Machine-learning estimates, not calculations

Formula	Space group	System	Theory	Remark	Result
crystalline InGaZnO4, with Ga and Zn ordered in rows	-	Ge on the Zn site next to Mg on the Zn site	estimated HSE06	-	binding energy of the pair in charge state +2 0.01 eV
β-Ga2O3	C2/m	one As atom in place of a host O atom and one Si atom in place of a host Ga atom side by side	ML-HSE06	shallow levels aren't counted	ε(+2/+1) above the valence band maximum 1.93 eV
bixbyite In2O3	-	1NN complex of the C-on-In substitution with C at a site normally held by In	ML-HSE06	-	binding energy (positive if they attract) (C_In(+1) + C_In(+1) + 4 e⁻ → C_In–C_In(-2)) 1.72 eV
theta-Al2O3	-	Nb in place of one Al atom next to a F_i interstitial	ML-HSE06	shallow levels aren't counted	+1/0 ionization level above the VBM 3.75 eV
Hf0.5Zr0.5O2 in hafnia's polar orthorhombic form, with Hf and Zr in alternate (001) planes	-	Y-on-Hf substitution immediately neighbouring a single K atom replacing Hf	estimated HSE06	shallow levels aren't counted	0/-1 ionization level above the VBM 1.17 eV
bixbyite Y2O3	-	interstitial Co next to interstitial H	ML-predicted HSE06	-	energy lowering upon pairing, Co_i(-1) + H_i(-1) → Co_i–H_i(-2) -0.1 eV
CoSi2	Fm-3m	C hopping via vacancies, fluorite-type, on Si's site, paired with a vacancy of Si	estimated r2SCAN	-	diffusion barrier 1.86 eV
zinc-blende GaAs	F-43m	complex of a F_As substitution and a H_i interstitial	ML-estimated HSE06	-	binding energy of the complex formed via F_As(0) + H_i(-1) → F_As–H_i(-1) 1.51 eV
AlAs	F-43m	diffusing Si interstitials in charge state +4, zinc-blende	ML-r2SCAN	-	rate-limiting migration barrier 1.95 eV
4H-SiC	P63mc	F_i-N_i complex	estimated HSE06	shallow levels aren't counted	thermodynamic charge transition level (-1/-2) from the valence band 2.37 eV
baddeleyite-type HfO2	-	nearest-neighbour pair of B occupying one Hf site and an interstitial H atom	estimated HSE06	-	binding energy of the +2 complex 0.85 eV
β-Si3N4	P63/m	zirconium in place of one silicon atom next to interstitial carbon	ML-HSE06	-	fixed-charge binding energy for Zr_Si(0) + C_i(-1) → Zr_Si–C_i(-1) 1.16 eV
rock-salt MgO	-	F_i interstitial beside Na in place of one Mg atom	ML-predicted HSE06	shallow levels aren't counted	transition level above valence band (0/-1) 1.23 eV
Ni	-	Br on Ni moving with a neighbouring V_Ni, fcc	ML-predicted r2SCAN	-	hopping barrier for long-range diffusion 1.17 eV
zircon, ZrSiO4	-	Al_Zr substitutional defect as a nearest neighbour of an interstitial Cl atom	estimated HSE06	-	binding energy (positive if they attract) (Al_Zr(-1) + Cl_i(-1) → Al_Zr–Cl_i(-2)) 0.22 eV
TiO2	I41/amd	Se migration by the interstitial mechanism, anatase, charge +4	ML-predicted HSE06	-	long-range migration barrier 1.76 eV